Estimates for ideal, clean interfaces

YMg(110) on top of rhombohedral LaAlO3(11-20) by ML-r2SCAN+rVV10 (remark: this method failed a lab check: work of separation) → W_sep 2.38 J m-2
P4/nmm SrHCl(001) on R-3m RbLuSe2(11-20) by ML-r2SCAN+rVV10 → W_sep 0.3 J m-2
Pa-3 PdAs2(100) on P63/mmc V2AlC(0001) by ML-r2SCAN+rVV10 → W_sep 3.58 J m-2
TbTe(100) on top of Mg3P2(100) by ML-r2SCAN+rVV10 (remark: this method failed a lab check: work of separation) → W_sep 0.78 J m-2
Cmce CoGe2(111) on P63/mmc PtSb(10-10) by ML-r2SCAN+rVV10 → W_sep 1.43 J m-2
P(010) on top of YScO3(100) by ML-r2SCAN+rVV10 → W_sep 0.47 J m-2
NbAu2(10-11) on top of Nb4AlC3(0001) by ML-r2SCAN+rVV10 → W_sep 4.37 J m-2
HfO2(010) [Pbca] on top of SiO2(001) [P4_12_12] by ML-r2SCAN+rVV10 → W_sep 3.45 J m-2
P63/mmc InGaO3(10-12) on Cmce P(010) by ML-r2SCAN+rVV10 → W_sep 0.61 J m-2
Ni2In3(0001) on top of Na2O(111) by ML-r2SCAN+rVV10 (remark: this method failed a lab check: work of separation) → W_sep 0.54 J m-2
BaSiO3(001) on top of CuScO2(11-20) by ML-r2SCAN+rVV10 → W_sep 1.27 J m-2
Pr(0001) on top of SiC(111)B [F-43m] by ML-r2SCAN+rVV10 (remark: this method failed a lab check: work of separation) → W_sep 3.86 J m-2
CsS(011) on top of InSb(110) by ML-r2SCAN+rVV10 → W_sep 0.22 J m-2
Al4CO4(110) on top of SrCaGe(100) by ML-r2SCAN+rVV10 → W_sep 1.54 J m-2
NbPd3(001) on top of hexagonal La(0001) by ML-r2SCAN+rVV10 → W_sep 3.04 J m-2
Os(0001)/ZrO2(001) (baddeleyite type) by ML-r2SCAN+rVV10 (remark: this method failed a lab check: a work of adhesion's change between two substrates) → W_sep 1.66 J m-2